Output of a DFT surrogate for real and hypothetical materials:

Compound  Functional  Grain-boundary segregation free energy ΔG_seg [eV]
Cu host with Be solute at T = 500 K  ML-r²SCAN  -0.41
Pd host with Os solute at T = 700 K  ML-r²SCAN  -0.19
Tl in Au at 400 K  ML-r²SCAN  -0.42
Rh host with Cd solute at T = 650 K  ML-r²SCAN  -0.59
Pd host with Se solute at T = 900 K  ML-r²SCAN  -0.68
Al host with Zr solute at T = 900 K  ML-r²SCAN  -0.42
Au host with Ga solute at T = 600 K  ML-r²SCAN  -0.29
Cu host with Tl solute at T = 700 K  ML-r²SCAN  -0.73
Pd host with W solute at T = 550 K  ML-r²SCAN  -0.16
La solute in hcp Co at 600 K  ML-r²SCAN  -1.81
Ti host with O solute at T = 800 K  ML-r²SCAN  -0.07
Ni host with Be solute at T = 900 K  ML-r²SCAN  -0.37
V solute in hcp Co at 550 K  ML-r²SCAN  -0.16
Ru host with K solute at T = 550 K  ML-r²SCAN  -1.74
Pt host with C solute at T = 600 K  ML-r²SCAN  -0.35
Pd host with C solute at T = 550 K  ML-r²SCAN  -0.26